{"compound": "BaMn3S4", "space_group": "#122", "method": "ML-r2SCAN and PBEsol", "clamped-ion dielectric permittivity ε(∞)": 6.4}
{"compound": "Sr3SnO4", "space_group": "#57", "method": "ML-r2SCAN meta-GGA", "electronic dielectric permittivity ε_el (r2SCAN meta-GGA)": 4.2}
{"compound": "Mn2Al4Ge5O18", "space_group": "#66", "method": "ML-HSE06 hybrid DFT", "clamped-ion dielectric permittivity ε(∞)": 2.8}
{"compound": "Mg2P2Se7", "space_group": "#2", "method": "ML-HSE06 hybrid DFT", "clamped-ion dielectric permittivity ε(∞)": 5.4}
{"compound": "Sr3CrN3", "space_group": "#63", "method": "ML-HSE06 hybrid DFT", "clamped-ion dielectric permittivity ε(∞)": 6.3}
{"compound": "Gd2Hf2Te7", "space_group": "#227", "method": "ML-r2SCAN and HSE06", "clamped-ion dielectric permittivity ε(∞)": 11}
{"compound": "Ca4MgO5", "space_group": "#79", "method": "ML-r2SCAN meta-GGA", "clamped-ion dielectric permittivity ε(∞)": 3.5}
{"compound": "BaMg(SO3)2", "space_group": "#15", "method": "ML-HSE06 hybrid DFT", "clamped-ion dielectric permittivity ε(∞)": 2.6}
{"compound": "Ba3Zr2O7", "space_group": "I4/mmm", "method": "ML-HSE06 hybrid DFT", "clamped-ion dielectric permittivity ε(∞)": 4.0}
{"compound": "Sc2TiO5", "space_group": "#36", "method": "ML-r2SCAN meta-GGA", "electronic dielectric permittivity ε_el (r2SCAN meta-GGA)": 4.4}
{"compound": "LiYZnAs2", "space_group": "#156", "method": "ML-r2SCAN meta-GGA", "electronic dielectric permittivity ε_el (r2SCAN meta-GGA)": 12}
{"compound": "K2BaTe2", "space_group": "#71", "method": "ML-HSE06 hybrid DFT", "clamped-ion dielectric permittivity ε(∞)": 4.1}
{"compound": "Na2ZrO3", "space_group": "Fddd", "method": "ML-HSE06 hybrid DFT", "clamped-ion dielectric permittivity ε(∞)": 3.3}
{"compound": "BiVNbO6", "space_group": "#15", "method": "ML-r2SCAN+U and HSE06", "clamped-ion dielectric permittivity ε(∞)": 5.8}
{"compound": "SrPb(BO3)2", "space_group": "#148", "method": "ML-r2SCAN meta-GGA", "electronic dielectric permittivity ε_el (r2SCAN meta-GGA)": 3.5}
{"compound": "CrH2F2", "space_group": "C2/m", "method": "ML-HSE06 hybrid DFT", "clamped-ion dielectric permittivity ε(∞)": 2.3}
{"compound": "PO(AsO4)", "space_group": "Cc", "method": "ML-r2SCAN meta-GGA", "electronic dielectric permittivity ε_el (r2SCAN meta-GGA)": 3.0}
{"compound": "Cs5SiO4(OH)", "space_group": "#12", "method": "ML-HSE06 hybrid DFT", "clamped-ion dielectric permittivity ε(∞)": 2.8}
{"compound": "Y2GeO4(CO3)", "space_group": "P-1", "method": "ML-HSE06 hybrid DFT", "clamped-ion dielectric permittivity ε(∞)": 3.3}
{"compound": "Mg7In8CrF40", "space_group": "#2", "method": "ML-HSE06 hybrid DFT", "clamped-ion dielectric permittivity ε(∞)": 2.2}
{"compound": "ScIn3Se6", "space_group": "#146", "method": "ML-r2SCAN meta-GGA", "electronic dielectric permittivity ε_el (r2SCAN meta-GGA)": 10}
{"compound": "BaMo2F8", "space_group": "#5", "method": "ML-r2SCAN meta-GGA", "clamped-ion dielectric permittivity ε(∞)": 2.5}
{"compound": "BiGaO3", "space_group": "#99", "method": "ML-r2SCAN meta-GGA", "electronic dielectric permittivity ε_el (r2SCAN meta-GGA)": 5.3}
{"compound": "Sn(O2)F2", "space_group": "P-1", "method": "ML-r2SCAN and r2SCAN+rVV10", "clamped-ion dielectric permittivity ε(∞)": 2.6}
{"compound": "AgCoPdO4", "space_group": "#74", "method": "ML-r2SCAN+U and HSE06", "clamped-ion dielectric permittivity ε(∞)": 9}
{"compound": "PbAl2NiO5", "space_group": "#71", "method": "ML-r2SCAN+U and HSE06", "clamped-ion dielectric permittivity ε(∞)": 4.3}
{"compound": "FeTe2O5", "space_group": "#33", "method": "ML-r2SCAN meta-GGA", "clamped-ion dielectric permittivity ε(∞)": 5.0}
{"compound": "Ga2ZrF6", "space_group": "#12", "method": "ML-r2SCAN meta-GGA", "electronic dielectric permittivity ε_el (r2SCAN meta-GGA)": 3.3}
{"compound": "Hf3Mg3H4CN14", "space_group": "#9", "method": "ML-r2SCAN meta-GGA", "clamped-ion dielectric permittivity ε(∞)": 4.5}
{"compound": "Tl3CrF6", "space_group": "#25", "method": "ML-r2SCAN+U and HSE06", "clamped-ion dielectric permittivity ε(∞)": 3.2}
{"compound": "Ag2TeO3 (silver tellurite)", "space_group": "#14", "method": "ML-HSE06 hybrid DFT", "clamped-ion dielectric permittivity ε(∞)": 4.6}
{"compound": "Rb4RuF6", "space_group": "#167", "method": "ML-r2SCAN meta-GGA", "clamped-ion dielectric permittivity ε(∞)": 2.3}